Predictions of a model fitted to DFT for possibly hypothetical materials (not calculations)

BFMg2O3 (Pnma, No. 62) | ML-DFT (r2SCAN) | hole mass: 3.5 m_e